Estimated by a model fitted to DFT

formula & theory & remark & work of separation [J/m²] \\
\hline
cubic ZrRh3(111)/CuAu-type NbIr(101) stack & ML-estimated r2SCAN+rVV10 & - & 5.29 \\
Ni(111) coating on SnO(001) & ML-estimated r2SCAN+rVV10 & this method failed a lab check: a work of adhesion's change between two substrates & 1.97 \\
face-centered cubic Pt(111)/CuAu-type NbIr(100) stack & ML-estimated r2SCAN+rVV10 & - & 5.3 \\
orthorhombic Y3Ge4(001)/α-Ga(001) stack & ML-estimated r2SCAN+rVV10 & - & 1.64 \\
H-phase Ti2AlN(0001)/WC-type ZrTe(11-20) stack & ML-estimated r2SCAN+rVV10 & - & 2.95 \\
Pnma PtSi(011) on Pm-3m BaSnO3(110) & ML-estimated r2SCAN+rVV10 & this method failed a lab check: work of separation & 2.11 \\
cubic GaAs(110)/CaFe2O4-type SrY2O4(001) stack & ML-estimated r2SCAN+rVV10 & - & 0.78 \\
P63/mmc Tm(0001) on Pm-3n Nb3Te(110) & ML-estimated r2SCAN+rVV10 & - & 3.3 \\
P4/mbm V3B2(100) on Pm-3m RuAl(100) & ML-estimated r2SCAN+rVV10 & - & 7.77 \\
hexagonal MoC(10-10)/tetragonal Co2B(110) stack & ML-estimated r2SCAN+rVV10 & - & 5.44 \\
marcasite-type NiSb2(010)/hexagonal Hf(0001) stack & ML-estimated r2SCAN+rVV10 & - & 2.58 \\
TaN(10-10) (P-62m)/rhombohedral Al2O3(01-12) stack & ML-estimated r2SCAN+rVV10 & this method failed a lab check: work of separation & 1.95 \\
cubic Nb3Pt(110)/orthorhombic RbO(011) stack & ML-estimated r2SCAN+rVV10 & this method failed a lab check: work of separation & 0.69 \\
Fm-3m ZrC(100) on P-3m1 La2O3(0001) & ML-estimated r2SCAN+rVV10 & this method failed a lab check: work of separation & 1.38 \\
tetragonal TiSb2(110)/hexagonal Dy(0001) stack & ML-estimated r2SCAN+rVV10 & - & 2.49 \\
rutile-type RuO2(101)/cubic Si(100) stack & ML-estimated r2SCAN+rVV10 & this method failed a lab check: work of separation & 2.9 \\
B35 CoSn(10-10)/orthorhombic ZrSi(010) stack & ML-estimated r2SCAN+rVV10 & - & 2.99 \\
Fm-3m Au(100) on Fm-3m Co2FeSi(111) & ML-estimated r2SCAN+rVV10 & - & 3.38 \\
orthorhombic IrGe(001)/tetragonal Ti2N(111) stack & ML-estimated r2SCAN+rVV10 & - & 3.8 \\
orthorhombic Li2PdO2(001)/orthorhombic Ca2Ge(100) stack & ML-estimated r2SCAN+rVV10 & - & 1.17 \\
hexagonal WB2(0001)/tetragonal FePt(101) stack & ML-estimated r2SCAN+rVV10 & - & 4.98 \\
Pm-3m NbIr3(100) on F-43m GaAs(110) & ML-estimated r2SCAN+rVV10 & this method failed a lab check: work of separation & 3.09 \\
Pm-3m TaIr3(100) on P6/mmm LaZn5(0001) & ML-estimated r2SCAN+rVV10 & - & 4.63 \\
Pnma Pt2Ge3(201) on P4/nmm LaOF(100) & ML-estimated r2SCAN+rVV10 & this method failed a lab check: work of separation & 0.87 \\